Compound & Space group & System & Method & Remark & Result \\
\hline
film of C2/m TaSb2(001) on Pnma NdRhO3(100) & - & - & ML-r2SCAN+rVV10 with HSE06 band edges & this method failed a lab check; 4f levels left out & n-SBH 0.8 eV \\
MoBO3 & C2/c & - & ML-r2SCAN+U & without LO-TO splitting & highest phonon wavenumber at q = 0 (without LO–TO splitting) 1164 cm-1 \\
PtCr(111) & Pm-3m & - & ML-DFT (r2SCAN) & - & E_surf 2.1 J m⁻² \\
K2LiPt2O6 & C2/m & - & ML-DFT (r2SCAN) & - & plasma frequency ω_p 0.8 eV \\
BiTi2Se6 & C2/m & - & ML-r2SCAN+rVV10 & - & plasma frequency ω_p 2.1 eV \\
Zr2CrZn16(10-17) & R3m & - & ML-DFT (r2SCAN) & - & vacuum work function 4.3 eV \\
GaP/GaAs0.5625P0.4375 on AlP0.875Sb0.125(001) & - & - & ML-HSE06+SOC & this method failed a lab check & valence band lineup (GaP measured from GaAs0.5625P0.4375) -0.2 eV \\
Cs4Ca2Pd2Se3S3 & C2/c & - & ML-hybrid DFT (HSE06) & - & high-frequency dielectric constant 4.8 \\
melt-quenched amorphous Mg0.51Si0.34Sr0.15O0.958N0.255 & - & - & ML-hybrid DFT (HSE06) & a learned potential made the glass & estimated bandgap with tail states 4.0 eV \\
amorphous Sb28As11Ge5Te56 & - & - & ML-DFT (r2SCAN) & a learned potential made the glass & DC dielectric constant 40 \\
Hf6Au5Ge & Cmmm & gold–germanium anti-site defect pair, charge: 0 & ML-DFT (r2SCAN) & - & antisite pair formation energy (nearby sites) -0.2 eV \\
Zr3Ni7P4 & C2/m & - & ML-hybrid DFT (HSE06) & - & estimated energy gap 0.0 eV \\
CeCoTeHO6 & P-1 & - & ML-hybrid DFT (HSE06) & - & estimated energy gap 2.9 eV \\
P63/mmc MoS2(0001) on C2/c CaGa4O7(110) & - & - & ML-r2SCAN+rVV10 & this method failed a lab check & work of interfacial separation 0.4 J m⁻² \\
two-layer TiTeSe & - & - & ML-r2SCAN+rVV10 & this method failed a lab check & interlayer separation energy 0.33 J m⁻² \\
P6_3mc CdSe(0001)A/I4/mmm Tb2O2Te(101) stack & - & - & ML-r2SCAN+rVV10 with HSE06 band edges & 4f levels left out & valence band lineup (CdSe measured from Tb2O2Te) -0.8 eV \\